ML-r2SCAN meta-GGA predicts that the (10-13) surface of LuAlO3 (P63mc) has an IP of 5.79 eV.

ML-r2SCAN meta-GGA gives the (10-1) face of monoclinic HfK2Sr2Te5 (C2/m, #12) an IP of 4.51 eV.

ML-r2SCAN+rVV10 predicts that the (01-15) surface of ZnInPS (R3m) has an IP of 5.50 eV.

ML-r2SCAN meta-GGA predicts that the (111) face of alpha-lithium oxide has an IP of 4.10 eV.

ML-r2SCAN meta-GGA gives the (103) face of monoclinic BaBiO14P4Rb3 (P2_1, #4) an IP of 5.70 eV.

ML-r2SCAN+rVV10 gives the (100) face of monoclinic In3N4Sc (Cm, #8) an IP of 5.09 eV.

ML-r2SCAN+rVV10 gives the (110) face of orthorhombic Be2SeTe (Pmm2, #25) an IP of 5.80 eV.

ML-r2SCAN meta-GGA predicts that the (112) surface of Ru2Si3 (P-4c2) has an IP of 4.96 eV.

ML-r2SCAN+D4 gives the (0001) surface of In2ThI6 (R-3) an IP of 5.95 eV.

ML-r2SCAN meta-GGA predicts that the (101) surface of CaAc2Ge4O12 (P4/nbm) has an IP of 6.12 eV.

ML-r2SCAN+rVV10 predicts that the (310) surface of As4O6 (I-43m) has an IP of 6.28 eV.

ML-r2SCAN+U predicts that the (110) face of tetragonal Be2NiO4 (P4_122, #91) has an IP of 6.87 eV.